ordered In<sub>0.5</sub>Al<sub>0.5</sub>Sb (I-42d), (101) slab, from the bulk band edges by ML-HSE06 => valence band maximum below the vacuum level 4.8 eV
Ag<sub>0.5</sub>K<sub>0.5</sub>NbO<sub>3</sub>–CaHfO<sub>3</sub> heterointerface, (001) orientation, at the in-plane lattice constant of KNbO<sub>3</sub> by an ML model of a dielectric-dependent hybrid+SOC (remark: this method failed a lab check) => ΔE<sub>v</sub> (K<sub>0.5</sub>Ag<sub>0.5</sub>NbO<sub>3</sub> relative to CaHfO<sub>3</sub>) 0.7 eV
ordered BaTe<sub>0.5</sub>Se<sub>2.5</sub> (Cmm2) by ML-HSE06 => estimated bandgap energy 1.2 eV
amorphous 51.5In<sub>2</sub>O<sub>3</sub>–33.3SiO<sub>2</sub>–15.2ZrO<sub>2</sub> (mol%) by ML-r²SCAN+rVV10 (remark: a learned potential made the glass) => formation energy per atom -2.3 eV per atom
amorphous Si<sub>0.41</sub>Ta<sub>0.32</sub>La<sub>0.27</sub>O<sub>1.763</sub>N<sub>0.174</sub> by an ML model of a learned potential => density 5.4 g/cm³
CaB<sub>2</sub>O<sub>4</sub> (Pbcn), point defect N<sub>O</sub>, in the growth that favours it most by ML-r²SCAN with HSE06 band edges (remark: further charges may be stable) => formation energy with the Fermi level at midgap 2.0 eV
RbMgRhF<sub>6</sub> (rubidium magnesium rhodium fluoride) (P2) by ML-r²SCAN+rVV10 => enthalpy of formation -2.8 eV per atom
NbRuTe<sub>4</sub> in bilayer form by ML-r²SCAN+rVV10 (remark: this method failed a lab check) => ideal work of separation 0.37 J m-2
Na<sub>2</sub>Sc<sub>2</sub>Pt<sub>4</sub>S<sub>9</sub> (sodium scandium platinum sulfide) (C2), point defect Va<sub>S</sub>, in the growth that favours it most by ML-r²SCAN with HSE06 band edges (remark: further charges may be stable) => formation energy with the Fermi level at midgap 1.5 eV
Cs3FRu2O8 (P-3m1), neutral O vacancy, O-rich by ML-r²SCANh => energy of formation 1.3 eV
Co(0001) on ZnWO4(010) (wolframite structure) by ML-r²SCAN+rVV10 with HSE06 band edges => Schottky barrier to the conduction band 0.6 eV
ScTi<sub>3</sub>Ni<sub>3</sub>Pt<sub>9</sub> intermetallic (P4/mmm), point defect Va<sub>Ni</sub><sup>×</sup>, Ni-rich by ML-r2SCAN => energy of formation 1.3 eV
SrMgH16OsRu (P-1) by ML-r2SCAN => conduction-band effective mass 1.4 m_0
amorphous 61.5Ta<sub>2</sub>O<sub>5</sub>–36.1GeO<sub>2</sub>–2.5P<sub>2</sub>O<sub>5</sub> (mol%) by ML-r²SCAN+rVV10 (remark: a learned potential made the glass) => density 6.6 g/cm³
CoV5Se10 (P-1) by ML-HSE06 => estimated bandgap energy 0.0 eV
Ba0.5Pb0.5HfO3/Sr0.5Ca0.5Zr0.25Sn0.75O3 on Ba0.5Pb0.5HfO3(001) by an ML model of a dielectric-dependent hybrid+SOC (remark: this method failed a lab check) => ΔE<sub>v</sub> (Ba<sub>0.5</sub>Pb<sub>0.5</sub>HfO<sub>3</sub> relative to Sr<sub>0.5</sub>Ca<sub>0.5</sub>Zr<sub>0.25</sub>Sn<sub>0.75</sub>O<sub>3</sub>) 0.9 eV
crystalline WAlC<sub>2</sub> on HfO<sub>2</sub>, with 2 interfacial O atoms per nm² by ML-r2SCAN (remark: a learned potential made the glass; this method failed a lab check) => Φ<sub>m</sub>,eff 4.0 eV
Na2ThF6 (P-62m) by ML-HSE06 => optical dielectric constant 2.2
rhombohedral AlF<sub>3</sub>(11-20) on an orthorhombic AlTaO<sub>4</sub>(001) substrate by ML-r²SCAN+rVV10 with HSE06 band edges => ΔE<sub>v</sub> (AlF<sub>3</sub> relative to AlTaO<sub>4</sub>) -2.9 eV
ZrTl<sub>4</sub>Sn<sub>7</sub>S<sub>8</sub> (zirconium thallium tin sulfide) (I4mm), (101) slab by ML-r2SCAN => E<sub>vac</sub> − E<sub>F</sub> 4.0 eV
SrCa<sub>2</sub>Cd<sub>9</sub>Cu<sub>3</sub>O<sub>15</sub> (P-1), (101) slab, from the bulk band edges by ML-HSE06 => valence band maximum below the vacuum level 5.1 eV
1L-GaTe supported on VTe<sub>2</sub> by ML-r²SCAN+rVV10 => unrelaxed separation energy per unit area 0.2 J m-2
Sr<sub>4</sub>CO<sub>6</sub> (R-3c), at 300 K by ML-r2SCAN => lattice contribution to thermal conductivity in the isotopically pure limit 2.0 W/m-K
ScTiN (C2/m) by ML-r2SCAN => estimated bandgap energy 0.0 eV
P63/mmc V2AlC(0001) on Fd-3m Ge(110) by ML-r²SCAN+rVV10 (remark: this method failed a lab check) => work of separation W<sub>sep</sub> 3.6 J m-2
Ga2Fe2Sm (I4/mmm, tetragonal), (104) surface by ML-r2SCAN => specific surface energy 1.4 J m-2
RbC2O4Bi5·2H2O (P1) by ML-r²SCAN+rVV10 => hole effective mass 1.1 m_0
amorphous Y<sub>19</sub>Sn<sub>6</sub>Ni<sub>75</sub> by ML-r²SCAN with HSE06's shift (remark: a learned potential made the glass; this method failed a lab check) => estimated E<sub>g</sub> (Tauc) 3.0 eV
BiSbCl8 (P2), (120) surface by ML-r2SCAN => specific surface energy 0.0 J m-2
Zn2SnSb2Se6O (Immm), at 300 K by ML-r²SCAN+rVV10 => lattice contribution to thermal conductivity in the isotopically pure limit 1.0 W/m-K
cubic ScAuSn(110) on a X<sub>1</sub>-La<sub>2</sub>SiO<sub>5</sub>(010) substrate by ML-r²SCAN+rVV10 with HSE06 band edges => ΔE<sub>v</sub> (ScAuSn relative to La<sub>2</sub>SiO<sub>5</sub>) 4.2 eV
Mo(110) on BaO-terminated BaTiO<sub>3</sub>(001) by ML-r²SCAN+rVV10 (remark: this method failed a lab check) => work of separation W<sub>sep</sub> 0.8 J m-2